Surrogate-model predictions

According to surrogate r²SCAN+rVV10, a film of fcc Co(111) on CsCl-type NdCd(100) has an ideal work of separation (W$_{sep}$) of 3.3 J/m2. According to surrogate r²SCAN+rVV10, a film of tetragonal TiSb$_{2}$(101) on body-centered tetragonal In(101) has an ideal work of separation (W$_{sep}$) of 1.2 J/m2. According to surrogate r²SCAN+rVV10, a film of marcasite-type NiSb$_{2}$(010) on tetragonal MnPd(110) has an ideal work of separation (W$_{sep}$) of 2.1 J/m2. According to surrogate r²SCAN+rVV10, P-6m2 WC(11-20) on Fm-3m Au(100) has an ideal work of separation (W$_{sep}$) of 3.4 J/m2. According to surrogate r²SCAN+rVV10, Cmcm BaPd(111) on P63/mcm Ti5Si3(10-10) has an ideal work of separation (W$_{sep}$) of 2.2 J/m2. According to surrogate r²SCAN+rVV10, a film of fcc Cu(110) on cubic NaCl(100) (remark: this method failed a lab check: work of separation) has an ideal work of separation (W$_{sep}$) of 0.5 J/m2. At the surrogate r²SCAN+rVV10 level, a film of tetragonal MoO$_{2}$(101) on trirutile Bi$_{2}$MgO$_{6}$(101) (remark: this method failed a lab check: work of separation) shows an ideal work of separation (W$_{sep}$) of 4 J/m2. At the surrogate r²SCAN+rVV10 level, P63/mmc TaS2(0001) on I4/mmm TiGa3(001) shows an ideal work of separation (W$_{sep}$) of 1.8 J/m2. According to surrogate r²SCAN+rVV10, a film of cubic ScAs(100) on bcc V(100) has an ideal work of separation (W$_{sep}$) of 2.5 J/m2. According to surrogate r²SCAN+rVV10, Al3Sc(111) on MgF2(100) (rutile structure) (remark: this method failed a lab check: a work of adhesion's change between two substrates) has a separation work of 0.3 J/m2. At the surrogate r²SCAN+rVV10 level, a film of cubic Ir(111) on tetragonal CaO$_{2}$(001) (remark: this method failed a lab check: work of separation) shows an ideal work of separation (W$_{sep}$) of 2.6 J/m2. At the surrogate r²SCAN+rVV10 level, an Ir(111)/CoSi$_{2}$(110) (fluorite structure) stack (remark: this method has passed no lab check, and failed one on pairs that react) shows a separation work of 4.5 J/m2. At the surrogate r²SCAN+rVV10 level, a film of tetragonal TiGa$_{3}$(001) on cubic Mg$_{2}$Ge(111) (remark: this method failed a lab check: work of separation) shows an ideal work of separation (W$_{sep}$) of 1.5 J/m2. According to surrogate r²SCAN+rVV10, a film of body-centered tetragonal In(001) on cubic Ar(100) (remark: this method failed a lab check: work of separation) has an ideal work of separation (W$_{sep}$) of 0.1 J/m2. According to surrogate r²SCAN+rVV10, a film of CsCl-type TbZn(111) on hexagonal ScB$_{2}$(10$\bar{1}$1) has an ideal work of separation (W$_{sep}$) of 2.6 J/m2. According to surrogate r²SCAN+rVV10, a film of tetragonal W$_{5}$Si$_{3}$(100) on cubic ZrRu(100) has an ideal work of separation (W$_{sep}$) of 3.7 J/m2. According to surrogate r²SCAN+rVV10, Fm-3m ZrB12(111) on F-43m AlSb(110) (remark: this method failed a lab check: work of separation) has an ideal work of separation (W$_{sep}$) of 1.8 J/m2. According to surrogate r²SCAN+rVV10, a film of tetragonal CsAuCl$_{3}$(001) on orthorhombic K$_{2}$Se$_{3}$(010) has an ideal work of separation (W$_{sep}$) of 0.4 J/m2. At the surrogate r²SCAN+rVV10 level, a film of fluorite-type PtIn$_{2}$(110) on perovskite KMgH$_{3}$(110) (remark: this method failed a lab check: work of separation) shows an ideal work of separation (W$_{sep}$) of 1 J/m2. At the surrogate r²SCAN+rVV10 level, a film of hexagonal Cr$_{2}$AlC(10$\bar{1}$0) on CsCl-type TbZn(110) shows an ideal work of separation (W$_{sep}$) of 2.5 J/m2. According to surrogate r²SCAN+rVV10, a film of cubic MgAu(111) on cubic ScPt(110) has an ideal work of separation (W$_{sep}$) of 2 J/m2. According to surrogate r²SCAN+rVV10, a film of orthorhombic TiGe$_{2}$(010) on orthorhombic BaI$_{2}$(001) (remark: this method failed a lab check: work of separation) has an ideal work of separation (W$_{sep}$) of 0.6 J/m2. At the surrogate r²SCAN+rVV10 level, Pm-3m MgPd(110) on P-3m1 PtSe2(0001) shows an ideal work of separation (W$_{sep}$) of 1.2 J/m2. At the surrogate r²SCAN+rVV10 level, Fm-3m CaS(100) on I4/mmm Ca4Sb2O(001) shows an ideal work of separation (W$_{sep}$) of 0.4 J/m2. At the surrogate r²SCAN+rVV10 level, a film of bcc Na(111) on tetragonal WSi$_{2}$(110) shows an ideal work of separation (W$_{sep}$) of 1.3 J/m2. At the surrogate r²SCAN+rVV10 level, F-43m GaSb(110) on C2/m BaBiO3(010) shows an ideal work of separation (W$_{sep}$) of 1.3 J/m2. According to surrogate r²SCAN+rVV10, a Fe(110)/Mo-terminated Mo$_{3}$Si(110) (A15 structure) stack (remark: this method has passed no lab check, and failed one on pairs that react) has a separation work of 5.3 J/m2. At the surrogate r²SCAN+rVV10 level, a film of rock-salt NiO(100) on chalcopyrite AgGaTe$_{2}$(110) shows an ideal work of separation (W$_{sep}$) of 0.5 J/m2. At the surrogate r²SCAN+rVV10 level, a film of tetragonal MoO$_{2}$(100) on monoclinic Ta$_{2}$Se$_{3}$(10$\bar{1}$) shows an ideal work of separation (W$_{sep}$) of 0.4 J/m2. At the surrogate r²SCAN+rVV10 level, a film of fcc Rh(100) on cubic CaF$_{2}$(111) (remark: this method failed a lab check: work of separation) shows an ideal work of separation (W$_{sep}$) of 0.5 J/m2. At the surrogate r²SCAN+rVV10 level, a film of rhombohedral Al$_{2}$O$_{3}$(01$\bar{1}$2) on orthorhombic Na$_{2}$PtO$_{2}$(011) shows an ideal work of separation (W$_{sep}$) of 0.7 J/m2. At the surrogate r²SCAN+rVV10 level, a film of hexagonal Ta$_{4}$AlC$_{3}$(0001) on orthorhombic LaAsTe(100) (remark: this method failed a lab check: work of separation) shows an ideal work of separation (W$_{sep}$) of 2.3 J/m2.